Estimated by a model fitted to DFT

With estimated r²SCAN+rVV10, we obtain for SrTl(100) [Pm-3m] on top of TaC(100) [Fm-3m] an interface separation energy of 1.45 J/m^2.
Calculations on P4/mmm CoPt(001) on Pm-3m TiIr3(110) with estimated r²SCAN+rVV10 yield an interface separation energy of 5.25 J/m^2.
With estimated r²SCAN+rVV10, we obtain for Rh2P(100) [Fm-3m] on top of Cu2CdSnTe4(001) [I-42m] (remark: this method failed a lab check: work of separation) an interface separation energy of 2.54 J/m^2.
With estimated r²SCAN+rVV10, we obtain for F-43m VFeSb(110) on Pnma Sr3GeO(001) an interface separation energy of 1.26 J/m^2.
Calculations on LuTaO4(010) [P2/c] on top of BaWO4(101) [I41/a] with estimated r²SCAN+rVV10 yield an interface separation energy of 0.61 J/m^2.
Calculations on Fdd2 Y3Ge5(001) on Fd-3m SrPd2(100) with estimated r²SCAN+rVV10 yield an interface separation energy of 2.58 J/m^2.
Calculations on TaB2(10-11) [P6/mmm] on top of Ag4SiO4(101) [P42/n] with estimated r²SCAN+rVV10 (remark: this method failed a lab check: work of separation) yield an interface separation energy of 2.02 J/m^2.
With estimated r²SCAN+rVV10, we obtain for Nb5N6(0001) [P63/mcm] on top of Mo(111) [Im-3m] an interface separation energy of 3.02 J/m^2.
Calculations on Hf(10-10) [P63/mmc] on top of MgH2(110) [P42/mnm] with estimated r²SCAN+rVV10 (remark: this method failed a lab check: work of separation) yield an interface separation energy of 2.42 J/m^2.
With estimated r²SCAN+rVV10, we obtain for SrCaGe(100) [Pnma] on top of CdCl2(0001) [R-3m] an interface separation energy of 0.41 J/m^2.
With estimated r²SCAN+rVV10, we obtain for TiW(100) [Fd-3m] [bcc (100)] on top of BaI2(001) [Pnma] (remark: this method failed a lab check: work of separation) an interface separation energy of 0.83 J/m^2.
Calculations on InGaN2(110) [Pmc21] [wurtzite (10-10)] on top of SrMoO4(112) [I41/a] with estimated r²SCAN+rVV10 yield an interface separation energy of 0.78 J/m^2.
With estimated r²SCAN+rVV10, we obtain for Pt(111) [Fm-3m] on top of Re(10-10) [P63/mmc] an interface separation energy of 5.48 J/m^2.
Calculations on PbClF(001) [P4/nmm] on top of PtP2(100) [Pa-3] with estimated r²SCAN+rVV10 yield an interface separation energy of 0.71 J/m^2.
With estimated r²SCAN+rVV10, we obtain for Cr(110) on B-ended AlB2(0001) (aluminium diboride structure) (remark: this method has passed no lab check, and failed one on pairs that react) a work of interfacial separation per unit area of 4.79 J/m^2.
With estimated r²SCAN+rVV10, we obtain for LuPO4(100) [I41/amd] on top of ZnWO4(110) [P2/c] an interface separation energy of 0.84 J/m^2.